Values estimated by a neural network (not first-principles results).

Calculations on ThGeO₃ (space group #148) with ML-r2SCAN+rVV10 yield a mean κ_lat at 300 K with no phonon–isotope scattering (r2SCAN phonon BTE) of 5 W/mK.
With ML-r2SCAN+U, we obtain for the strontium magnesium chromium oxide Sr₃Mg₃Cr₂O₁₀ (space group #156) (at 300 K) a phonon thermal conductivity of the isotopically pure crystal of 2.9 W/mK.
With ML-r2SCAN+U, we obtain for the lithium nickel molybdenum oxide Li₂NiMo₂O₈ (space group #2) (at 300 K) a phonon thermal conductivity of the isotopically pure crystal of 4 W/mK.
With ML-r2SCAN meta-GGA, we obtain for the dysprosium zinc sulfide Dy₂ZnS₄ (space group #62) (temperature: 300) a mean κ_lat at 300 K with no phonon–isotope scattering (r2SCAN phonon BTE) of 4 W/mK.
With ML-r2SCAN+rVV10, we obtain for the cadmium indium tin phosphide CdIn₂SnP₄ (space group #14) (temperature: 300) a mean κ_lat at 300 K with no phonon–isotope scattering (r2SCAN phonon BTE) of 21 W/mK.
Calculations on BaMgSeO (space group #58) with ML-r2SCAN meta-GGA yield a mean κ_lat at 300 K with no phonon–isotope scattering (r2SCAN phonon BTE) of 3.2 W/mK.
Calculations on the barium beryllium oxide BaBeO₂ (space group #69) (at 300 K) with ML-r2SCAN meta-GGA yield a phonon thermal conductivity of the isotopically pure crystal of 3 W/mK.
Calculations on Cu₂ZnGeS₄ (space group #82) (at 300 K) with ML-r2SCAN meta-GGA yield a phonon thermal conductivity of the isotopically pure crystal of 9 W/mK.
With ML-r2SCAN+rVV10, we obtain for GeSb2Se4 (space group R3m) (at 300 K) a phonon thermal conductivity of the isotopically pure crystal of 1.4 W/mK.
With ML-r2SCAN meta-GGA, we obtain for Bi3O3N (space group I4mm) (temperature: 300) a mean κ_lat at 300 K with no phonon–isotope scattering (r2SCAN phonon BTE) of 3.1 W/mK.
With ML-r2SCAN+rVV10, we obtain for ScAlInGaSb₄ (space group #2) (at 300 K) a phonon thermal conductivity of the isotopically pure crystal of 5 W/mK.
With ML-r2SCAN+U, we obtain for SrFe₂Si₄O₁₂ (space group #5) (at 300 K) a phonon thermal conductivity of the isotopically pure crystal of 5 W/mK.
With ML-r2SCAN+U, we obtain for the vanadium aluminum chromium fluoride VAlCrF₆ (space group #5) (at 300 K) a phonon thermal conductivity of the isotopically pure crystal of 4 W/mK.
Calculations on the silver bismuth telluride AgBiTe₂ (space group #160) with ML-r2SCAN meta-GGA yield a mean κ_lat at 300 K with no phonon–isotope scattering (r2SCAN phonon BTE) of 0.6 W/mK.
Calculations on OsInGaAl intermetallic (space group #31) (temperature: 300) with ML-r2SCAN+rVV10 yield a mean κ_lat at 300 K with no phonon–isotope scattering (r2SCAN phonon BTE) of 6 W/mK.
With ML-r2SCAN meta-GGA, we obtain for Ti₂Cr₆Ag₂SbS₁₄ (space group #8) a mean κ_lat at 300 K with no phonon–isotope scattering (r2SCAN phonon BTE) of 2.1 W/mK.
Calculations on Sc₂Ga₂Te₃Se₃ (space group #8) (at 300 K) with ML-r2SCAN meta-GGA yield a phonon thermal conductivity of the isotopically pure crystal of 3 W/mK.
With ML-r2SCAN+U, we obtain for MgSiO4·H2O (space group C2/c) (at 300 K) a phonon thermal conductivity of the isotopically pure crystal of 7 W/mK.
With ML-r2SCAN meta-GGA, we obtain for Cs3IrH6 (space group Fm-3m) (temperature: 300) a mean κ_lat at 300 K with no phonon–isotope scattering (r2SCAN phonon BTE) of 2.0 W/mK.
Calculations on Sr2MgTeO6 (space group C2/m) (at 300 K) with ML-r2SCAN meta-GGA yield a phonon thermal conductivity of the isotopically pure crystal of 2.3 W/mK.
With ML-r2SCAN+rVV10, we obtain for the zinc indium selenide ZnIn₂Se₄ (space group #227) (at 300 K) a phonon thermal conductivity of the isotopically pure crystal of 4 W/mK.
With ML-r2SCAN meta-GGA, we obtain for SrRu(BO₃)₂ (space group #8) (at 300 K) a phonon thermal conductivity of the isotopically pure crystal of 5 W/mK.
With ML-r2SCAN meta-GGA, we obtain for GeSi₁₅C₁₆ (space group #217) (temperature: 300) a mean κ_lat at 300 K with no phonon–isotope scattering (r2SCAN phonon BTE) of 243 W/mK.
Calculations on Rb₄LuPuTa₂Se₈ (space group #10) (at 300 K) with ML-r2SCAN+rVV10 yield a phonon thermal conductivity of the isotopically pure crystal of 1.7 W/mK.